Rough figures, taken from calculations and perturbed at random

4H-SiC in P6$_{3}$mc, no. 186, vacancy-S pair (V$_{\mathrm{Si}}$–S$_{\mathrm{C}}$)
functional: approximate HSE06
remark: S_C–v_Si can rearrange into a lower defect; v_Si can rearrange into a lower defect
binding energy of the complex (positive = bound) for (S$_{\mathrm{C}}$-V$_{\mathrm{Si}}$)′ from S$_{\mathrm{C}}^{•}$ + V$_{\mathrm{Si}}$′′: 5.29 eV

bixbyite In$_{2}$O$_{3}$ in Ia$\bar{3}$, no. 206, F-F pair (F$_{\mathrm{O}}$–F$_{\mathrm{O}}$)
functional: approximate HSE06
binding energy of the complex (positive = bound) for (F$_{\mathrm{O}}$-F$_{\mathrm{O}}$)$^{••}$ from F$_{\mathrm{O}}^{•}$ + F$_{\mathrm{O}}^{•}$: -0.1 eV